Surrogate-model predictions

monoclinic GeSiS3 (P2_1/c)
functional: ML-r2SCAN and r2SCAN+rVV10
high-frequency relative permittivity: 5.85

orthorhombic Sr2Ca3Br10O30 (Fdd2)
functional: ML-hybrid DFT (HSE06)
high-frequency relative permittivity: 2.87

monoclinic ordered Cd0.5Zn0.5As2 (Pc)
functional: ML-DFT (r2SCAN)
high-frequency relative permittivity: 10.8

CsFeO2 (P63/mmc)
functional: ML-r2SCAN+U and HSE06
high-frequency relative permittivity: 3.71

hexagonal perovskite BaLa4Ti4O15
functional: ML-HSE06, on the structure from r2SCAN
optical dielectric constant ε_∞ calculated with HSE06: 5.04

CaCu9Hg2O12 (Cm)
functional: ML-DFT (r2SCAN)
high-frequency relative permittivity: 7.03

hexagonal Cs6CaS4 (P6_3mc)
functional: ML-r2SCAN and r2SCAN+rVV10
high-frequency relative permittivity: 3.47

SnSe (P42/mmc)
functional: ML-DFT (r2SCAN)
r2SCAN-calculated ε_inf: 18.9

trigonal Ca4Sm2O9 (P-3c1)
functional: ML-r2SCANh
high-frequency relative permittivity: 3.43

tetragonal LiSr2ReO6 (I4/m)
functional: ML-DFT (r2SCAN)
r2SCAN-calculated ε_inf: 4.38

orthorhombic magnesium fluoride (Pbca)
functional: ML-DFT (r2SCAN)
high-frequency relative permittivity: 2.00

BiIn3S6 (P21/m)
functional: ML-r2SCAN and r2SCAN+rVV10
high-frequency relative permittivity: 8.4

tetragonal Cs3CoCl5 (I4/mcm)
functional: ML-r2SCAN+U+rVV10 and HSE06
high-frequency relative permittivity: 2.63

Li3CrF6 (Pna21)
functional: ML-HSE06, on the structure from r2SCAN+U
high-frequency relative permittivity: 2.13

Cs2Se3 (Cmc21)
functional: ML-hybrid DFT (HSE06)
high-frequency relative permittivity: 4.40

monoclinic Cs3Al3OSe4S (P2_1/c)
functional: ML-DFT (r2SCAN)
high-frequency relative permittivity: 3.51